Surrogate-model predictions

* film of monoclinic TiO(20-1) on cubic LiI(100): surrogate r2SCAN+rVV10 (remark: this method failed a lab check: work of separation) work of separation per unit area 0.6 J m-2
* film of rhombohedral Bi(0001) on cubic HfW2(111): surrogate r2SCAN+rVV10 work of separation per unit area 2.7 J m-2
* film of cubic NbIr3(111) on rhombohedral B13C2(01-15): surrogate r2SCAN+rVV10 work of separation per unit area 4.4 J m-2
* interface between CuAu(101) and CeO2(110): surrogate r2SCAN+rVV10 (remark: this method failed a lab check: a work of adhesion's change between two substrates) interface separation energy 1 J m-2
* film of rhombohedral RbDyO2(10-14) on orthorhombic Ba2ZnBi2(010): surrogate r2SCAN+rVV10 work of separation per unit area 0.6 J m-2
* film of cubic Ta3Al2C(110) on cubic Rh(111): surrogate r2SCAN+rVV10 work of separation per unit area 5.4 J m-2
* film of tetragonal TiH2(101) on orthorhombic BiGaO3(001): surrogate r2SCAN+rVV10 (remark: this method failed a lab check: work of separation) work of separation per unit area 1.1 J m-2
* film of rhombohedral SbI3(01-12) on rhombohedral CaCO3(10-14): surrogate r2SCAN+rVV10 work of separation per unit area 0.3 J m-2
* film of cubic NiAl(110) on tetragonal CuPN2(110): surrogate r2SCAN+rVV10 (remark: this method failed a lab check: work of separation) work of separation per unit area 2.7 J m-2
* film of tetragonal ZrS(001) on orthorhombic Gd3NbO7(100): surrogate r2SCAN+rVV10 (remark: this method failed a lab check: work of separation) work of separation per unit area 0.9 J m-2
* Ca(001) on MgGa2O4(001) (spinel structure): surrogate r2SCAN+rVV10 (remark: this method failed a lab check: a work of adhesion's change between two substrates) interface separation energy 1.3 J m-2
* film of tetragonal CuAl2(211) on trigonal Sc2C(0001): surrogate r2SCAN+rVV10 work of separation per unit area 2.8 J m-2
* film of cubic GaSb(110) on orthorhombic ThSe2(100): surrogate r2SCAN+rVV10 work of separation per unit area 0.4 J m-2
* film of tetragonal SrTiN2(001) on orthorhombic Li2PdO2(001): surrogate r2SCAN+rVV10 work of separation per unit area 1.4 J m-2
* film of hexagonal Ti2GaC(0001) on cubic NbRh3(100): surrogate r2SCAN+rVV10 work of separation per unit area 5.7 J m-2
* film of hexagonal Nb2AlC(10-10) on tetragonal Ca4Sb2O(001): surrogate r2SCAN+rVV10 (remark: this method failed a lab check: work of separation) work of separation per unit area 1.2 J m-2